Surrogate-model predictions

* zinc-blende InP (F-43m), La on In's site next to interstitial C: ML-DFT-HSE06 Eb (positive if bound) for La_In^0 + C_i^0 ⇌ (La_In–C_i)^0 0.4 eV
* ferroelectric orthorhombic HfO2, Re on the Hf site complexed with the F interstitial: ML-predicted DFT-HSE06 Eb (positive if bound) for Re_Hf^1+ + F_i^1- ⇌ (Re_Hf–F_i)^0 0.29 eV
* 2H-MoS2, In on the Mo site complexed with the H interstitial: ML-DFT-HSE06 Eb (positive if bound) for In_Mo^1- + H_i^1+ ⇌ (In_Mo–H_i)^0 0.71 eV
* CaF2 (Fm-3m), Be interstitial complexed with the Na interstitial: ML-predicted DFT-HSE06 Eb (positive if bound) for Be_i^0 + Na_i^1+ ⇌ (Be_i–Na_i)^1+ 0.35 eV
* alpha-quartz SiO2 (P3221), Ge on Si's site next to P on Si's site: estimated DFT-HSE06 Eb (positive if bound) for Ge_Si^0 + P_Si^1+ ⇌ (Ge_Si–P_Si)^1+ 0.09 eV
* rutile GeO2, Mn on the Ge site complexed with the Cu interstitial: surrogate DFT-HSE06 Eb (positive if bound) for Mn_Ge^0 + Cu_i^2+ ⇌ (Mn_Ge–Cu_i)^2+ 0.61 eV
* 4H-SiC, Ge on the Si site complexed with Sn on the Si site: estimated DFT-HSE06 Eb (positive if bound) for Ge_Si^0 + Sn_Si^0 ⇌ (Ge_Si–Sn_Si)^0 -0.08 eV
* hafnon (HfSiO4), Be on the Si site complexed with Mg on the Hf site: ML-DFT-HSE06 Eb (positive if bound) for Be_Si^0 + Mg_Hf^0 ⇌ (Be_Si–Mg_Hf)^0 1.24 eV